Estimated by a model fitted to DFT

{"formula": "Pt(111)/B-ended aluminium diboride-structured ZrB2(0001) stack", "xc": "surrogate r2SCAN+rVV10", "remark": "this method has passed no lab check, and failed one on pairs that react", "work of separation [J/m²]": 4.69}
{"formula": "P6/mmm YB2(10-11) deposited on Pna21 ZnGeN2(010)", "xc": "surrogate r2SCAN+rVV10", "remark": "this method failed a lab check: work of separation", "work of separation [J/m²]": 2.77}
{"formula": "I41md TaP(103) deposited on P63/mmc Re(10-11)", "xc": "surrogate r2SCAN+rVV10", "work of separation [J/m²]": 4.44}
{"formula": "Pnnm OsSb2(101) deposited on P63/mmc MoSe2(0001)", "xc": "surrogate r2SCAN+rVV10", "work of separation [J/m²]": 0.44}
{"formula": "P4/mmm NbRu(101) deposited on F-43m BP(100)", "xc": "surrogate r2SCAN+rVV10", "remark": "this method failed a lab check: work of separation", "work of separation [J/m²]": 4.23}
{"formula": "C2/m TaTe2(20-1) deposited on Pm-3m YMg(111)", "xc": "surrogate r2SCAN+rVV10", "work of separation [J/m²]": 1.72}
{"formula": "Fm-3m TbAs(100) deposited on Pm-3m LaMg(100)", "xc": "surrogate r2SCAN+rVV10", "work of separation [J/m²]": 2.04}
{"formula": "Pm-3m TaIr3(111) deposited on Fd-3m SrPd2(111)", "xc": "surrogate r2SCAN+rVV10", "work of separation [J/m²]": 2.99}
{"formula": "Im-3m Fe(110) deposited on Pbca ZnSb(001)", "xc": "surrogate r2SCAN+rVV10", "remark": "this method failed a lab check: work of separation", "work of separation [J/m²]": 2.34}
{"formula": "P-3m1 MgI2(01-11) deposited on Pmna PdP2O6(210)", "xc": "surrogate r2SCAN+rVV10", "work of separation [J/m²]": 1.39}
{"formula": "P63/mcm Y5Si3(0001) deposited on P6222 NbSi2(0001)", "xc": "surrogate r2SCAN+rVV10", "work of separation [J/m²]": 2.75}
{"formula": "Fm-3m TiN(100) deposited on P4/nmm BiOF(001)", "xc": "surrogate r2SCAN+rVV10", "remark": "this method failed a lab check: work of separation", "work of separation [J/m²]": 0.88}
{"formula": "Fm-3m BaS(100) deposited on Fm-3m Na2S(110)", "xc": "surrogate r2SCAN+rVV10", "work of separation [J/m²]": 0.71}
{"formula": "I4/mmm TaNi2(001) deposited on P4/nmm PbClF(001)", "xc": "surrogate r2SCAN+rVV10", "remark": "this method failed a lab check: work of separation", "work of separation [J/m²]": 0.75}
{"formula": "P42/mnm TaO2(100) on P-62m Pd2Si(11-21)", "xc": "surrogate r2SCAN+rVV10", "work of separation [J/m²]": 1.3}
{"formula": "Pd(001) on MgF2(101) (rutile structure)", "xc": "surrogate r2SCAN+rVV10", "remark": "this method failed a lab check: a work of adhesion's change between two substrates", "work of separation [J/m²]": 0.61}